Estimates, from a fitted model

# ML-estimated highest optical phonon frequency [cm⁻¹]; ML-estimated Debye temperature [kelvins]
Cs2HMn(SN)6 [Fm-3m] 1900 179
KLi5N2 680 477
SrCa2GePt2O9 730 375
Rb1.8K0.2PtI6 190 110
Dy(NaO)3 530 438
K2RbLuCl6 290 183
AsS3Zn 420 245
HfTa3O6 760 383
Rb2PtBr6 240 124
CoH2 1300 607
ZnSb2S6 [#136] 400 242
CsLiWO4 960 202
LaPdRh2 [P4/nmm] 220 247
Cu10Si2Sb4S13 490 281
Li1.02MnO1.84N0.16 810 527
CdSe0.94O0.06 270 180